compound, symmetry, method, result
InRb3S2, P4_2/mnm, ML-HSE06, high-frequency dielectric constant 3.74
As3CdHgNa, P2, ML-r2SCAN, r2SCAN high-frequency relative permittivity 12.9
Al2Mg2NaSeTe4, Cm, ML-r2SCAN, r2SCAN high-frequency relative permittivity 5.27
Hf2La7O51Ta9Zr7, Pmn2_1, ML-r2SCAN, high-frequency dielectric constant 4.74
magnesium orthogermanate (Mg2GeO4), C2/c, ML-r2SCAN, r2SCAN high-frequency relative permittivity 3.13
CaTi2O5, Cmcm, ML-r2SCAN, high-frequency dielectric constant 4.66
ZnNi4O8, R-3m, ML-HSE06, high-frequency dielectric constant 6.80
lithium vanadium oxyfluoride (Li2VO2F), C2/m, ML-r2SCAN+U and HSE06, high-frequency dielectric constant 3.56
ordered Ba0.5Sr0.5Ca2AlN3, P1, ML-r2SCAN, high-frequency dielectric constant 5.44
InGaAl2Sb4, P-42m, ML-r2SCAN, r2SCAN high-frequency relative permittivity 12.5
(CH4)2Cu(PO3F)2·2H2O, C2/m, ML-HSE06, high-frequency dielectric constant 2.31
Be2N4SrW, I4cm, ML-r2SCAN and HSE06, high-frequency dielectric constant 5.12
cadmium peroxide (CdO2), I4/mmm, ML-r2SCAN, r2SCAN high-frequency relative permittivity 4.05
Au2BaS6Te2, P-1, ML-r2SCAN and HSE06, high-frequency dielectric constant 6.07
ordered Al0.5Ga10.5ZnP12, Pmmm, ML-r2SCAN, r2SCAN high-frequency relative permittivity 10.0
AlCaMgN4P, P3_1, ML-HSE06, high-frequency dielectric constant 4.24